Estimated by a model fitted to DFT

{"formula": "CaMgC2O6(10-14) covered by LaMg3(111)", "xc": "surrogate r2SCAN+rVV10", "remark": "this method failed a lab check: work of separation", "work of separation [J/m²]": 0.7}
{"formula": "NbGa3(101) covered by ZrIr3(111)", "xc": "surrogate r2SCAN+rVV10", "work of separation [J/m²]": 4.18}